{"formula": "Ge1−xSnx (x = 0.0625)/Si1−xSnx (x = 0.09375) heterojunction on GaAs(110)", "xc": "ML-HSE06 + spin-orbit coupling", "remark": "this method failed a lab check", "VBO (first layer relative to the second layer) [eV]": 0.6}
{"formula": "GaAs/Al0.375Ga0.625As0.1875P0.8125 heterojunction on ZnSe(001)", "xc": "ML-HSE06 + spin-orbit coupling", "remark": "this method failed a lab check", "VBO (first layer relative to the second layer) [eV]": 0.5}
{"formula": "Si0.6875Ge0.3125/Al0.75Ga0.25As0.625P0.375 on GaAs(001)", "xc": "ML-HSE06 + spin-orbit coupling", "remark": "this method failed a lab check", "VBO (first layer relative to the second layer) [eV]": 0.6}
{"formula": "In0.5625Al0.4375As0.9375Sb0.0625/InxGa1−xAs (x = 0.9375) heterojunction on InP(001)", "xc": "ML-HSE06 + spin-orbit coupling", "remark": "this method failed a lab check", "VBO (first layer relative to the second layer) [eV]": -0.2}